Calculated results with some random noise added

Calculations on vacancy-mediated hafnium diffusion in GaAs (space group F-43m) (zinc-blende, on Ga's site, paired with a vacancy of Ga, charge -2) with approximate r2SCAN yield a migration barrier (in all three dimensions) of 2.04 eV.

Calculations on carbon hopping via vacancies in Si (space group Fd-3m) (diamond-cubic, on Si's site, paired with a vacancy of Si, charge 0, unpaired electrons: 2) with approximate r2SCAN (remark: If the spin changes on the way, to 0 unpaired electrons, the barrier in r2SCAN could be as low as 2.46 eV; If the spin changes on the way, to 0 unpaired electrons, the barrier in HSE06 could be as low as 2.37 eV) yield a migration barrier (in all three dimensions) of 2.51 eV.